Learned estimates of DFT results for possibly hypothetical materials:

At the ML-r2SCAN level, monoclinic BAl₃N₄ [Cm] shows a B0 of 231 GPa.